Learned estimates of DFT results (not simulated directly)

Formula & Theory & Specific interface energy γ_i [J/m2] \\
\hline
Mo3Os on an In2AsP(001) substrate & ML-r²SCAN & 1.0 \\